Estimated by a model fitted to DFT

With estimated r2SCAN, we obtain for diffusion of interstitial Pt in LaAlO3 in R-3c (rhombohedral, q = 0) a migration barrier of 1.41 eV.

With ML-HSE06, we obtain for a complex of a H interstitial defect and a Ge-on-Sc substitution (H_i–Ge_Sc) in cubic Sc2O3 a pairing energy (positive if bound) for neutral defects of 3.67 eV.

With surrogate HSE06, we obtain for B on Hf's site next to interstitial Co in HfZrO4 in Pc (an ordered alloy) a pairing energy (positive if bound) for Fermi level at the host's own trapped hole's level of 1.66 eV.

With ML-HSE06, we obtain for a complex of a Mo-on-Zn substitution and a Cu-on-Zn substitution (Mo_Zn–Cu_Zn) in wurtzite ZnO a pairing energy (positive if bound) for Cu_Zn⁰ + Mo_Zn¹⁺ + e⁻ → (Cu_Zn–Mo_Zn)⁰ of 0.57 eV.

With estimated HSE06, we obtain for a complex of a Sr-on-Ga substitution and a Re-on-Ga substitution (Sr_Ga–Re_Ga) in cubic GaAs (remark: shallow levels aren't counted) an E_CBM - E(0/1−) of 0.44 eV.

Calculations on a complex of a Na interstitial defect and a Sr-on-Si substitution (Na_i–Sr_Si) in hafnon (HfSiO4) with estimated HSE06 (remark: shallow levels aren't counted) yield an E(1−/3−) - E_VBM of 6.91 eV.

Calculations on a complex of a Cr interstitial defect and a F-on-S substitution (Cr_i–F_S) in 2H-WS2 with estimated HSE06 yield a pairing energy (positive if bound) for neutral defects of 1.04 eV.

Calculations on diffusion of interstitial Al in CaF2 in Fm-3m (fluorite-type, q = -1) with ML-r2SCAN yield a migration barrier of 0.89 eV.

With estimated HSE06, we obtain for a vacancy of Ce next to interstitial Na in ceria (CeO2) in Fm-3m a pairing energy (positive if bound) for Vac_Ce⁰ + Na_i¹⁺ → (Vac_Ce–Na_i)¹⁺ of 1.36 eV.

Calculations on a complex of a native N interstitial and a F-on-N substitution (N_i–F_N) in cubic BN with ML-predicted HSE06 (remark: shallow levels aren't counted) yield an E_CBM - E(1+/0) of 1.51 eV.

Calculations on diffusion of Si-site In via Si vacancies in Si in Fd-3m (diamond-cubic, q = -2) with ML-predicted HSE06 yield a migration barrier of 2.13 eV.

With ML-HSE06, we obtain for P on C's site next to interstitial Co in 4H-SiC in P63mc a pairing energy (positive if bound) for P_C¹⁺ + Co_i²⁺ → (P_C–Co_i)³⁺ of -1.01 eV.

Calculations on a complex of an Y-on-Ga substitution and an Y-on-Ga substitution (Y_Ga–Y_Ga) in wurtzite GaN with estimated HSE06 yield a pairing energy (positive if bound) for EF at the VBM of -0.11 eV.

With surrogate HSE06, we obtain for a complex of a Te-on-O substitution and an Al-on-Hf substitution (Te_O–Al_Hf) in monoclinic HfO2 in P21/c (remark: shallow levels aren't counted) an E(1+/1−) - E_VBM of 2.43 eV.

With estimated r2SCAN, we obtain for diffusion of Ti-site Fe via Ti vacancies in TiO2 in P42/mnm (rutile, q = 0) a migration barrier of 2.03 eV.

With ML-estimated HSE06, we obtain for Ga on Sn's site next to Si on Sn's site in rutile SnO2 in P42/mnm a pairing energy (positive if bound) for Ga_Sn⁰ + Si_Sn¹⁺ → (Ga_Sn–Si_Sn)¹⁺ of 0.63 eV.

Calculations on a complex of a Re-on-Al substitution and a Nb-on-Al substitution (Re_Al–Nb_Al) in θ-Al2O3 with ML-predicted HSE06 (remark: shallow levels aren't counted) yield an E(1−/2−) - E_VBM of 6.38 eV.

Calculations on Mn on W's site next to interstitial Na in 2H-WSe2 in P63/mmc with estimated HSE06 yield a pairing energy (positive if bound) for Mn_W¹⁺ + Na_i¹⁺ → (Mn_W–Na_i)²⁺ of -0.39 eV.

With ML-HSE06, we obtain for a complex of a Sn-on-Al substitution and a Mg-on-Al substitution (Sn_Al–Mg_Al) in wurtzite AlN a pairing energy (positive if bound) for Mg_Al¹⁻ + Sn_Al¹⁻ → (Mg_Al–Sn_Al)²⁻ of -0.32 eV.

With estimated r2SCAN, we obtain for Hf migration by the vacancy mechanism in Nb in Im-3m (bcc, on Nb's site, paired with a vacancy of Nb) a migration barrier of 1.08 eV.

With estimated HSE06, we obtain for diffusion of interstitial B in Ga2O3 in C2/m (β-phase, q = +1) a migration barrier of 1.44 eV.

With ML-predicted r2SCAN, we obtain for Sb migration by the interstitial mechanism in ZnS in F-43m (zinc-blende, charge +3) a migration barrier of 1.33 eV.

With ML-predicted r2SCAN, we obtain for Cd migration by the vacancy mechanism in TiN in Fm-3m (rock-salt, on Ti's site, paired with a vacancy of Ti) a migration barrier of 3.5 eV.

With surrogate HSE06, we obtain for a complex of a Cu interstitial defect and an In-on-Sr substitution (Cu_i–In_Sr) in tetragonal SrTiO3 in I4/mcm a pairing energy (positive if bound) for neutral defects of 0.25 eV.